Estimates, from a fitted model

# ML-estimated Poissons ratio; ML-estimated bulk modulus [gigapascals]; ML-estimated melting point T_m [K]
Ni0.98Zn0.02O2H2: 0.23 57 990
ZrHo₂: 0.28 51 1583
CaMn2 (Fd-3m): 0.23 60 1301
CaMg₁₁Sb₈: 0.30 38.6 1270
Nd₂NbGaO₇: 0.29 155 1948
HoPr2SbO7: 0.27 160 2225
PrVB₄: 0.15 195 2416
Au₃ZnSi₂ (C2/m): 0.37 120 863
EuAgGeSe₄: 0.30 39.8 1037
Tm₆Cu₄Se₈O₂₉: 0.28 66 1267
PrCo₁.₇₈As₁.₉₉Ge₀.₀₁: 0.26 80 1606
HfTi₄SiF₄: 0.26 123 1647
Cu₃Pb: 0.34 98 976
Te₀.₂Se₀.₈: 0.27 17.2 566
Ta₀.₀₂Ni₃.₀₄Pt₀.₈₈S₀.₀₆: 0.32 211 1678
Al₀.₄Sb₁.₆Os: 0.30 136 1569
Ge₀.₈Sn₀.₂: 0.23 70 814
ReC₂Br₂O₂: 0.26 10.2 595
BaNd2Ga2O7: 0.27 141 1853
La0.35Ho2.65TaO7: 0.26 150 2490
Al₆P: 0.27 81 966
Ce₂PNSe₃ (Pnma): 0.27 55 1503
Nb₂Ni₂AlSb (I4̄2d): 0.30 161 1590
Ga₂Cd₃Si₃S₁₂: 0.27 46.0 1245